Machine-learning estimates.

1. MnAgGe in C2/m, monoclinic: ML-HSE06 predicted VBM–CBM gap 0.00 eV
2. C<sub>12</sub>H<sub>17</sub>Cl<sub>2</sub>NO<sub>4</sub> in P-1, triclinic: ML-HSE06 predicted VBM–CBM gap 4.27 eV
3. Cd<sub>6</sub>TeSe<sub>5</sub> in Pmm2, orthorhombic: ML-HSE06 predicted VBM–CBM gap 1.33 eV
4. Ag₃CeF₆ in P2₁/c: ML-HSE06 predicted VBM–CBM gap 1.95 eV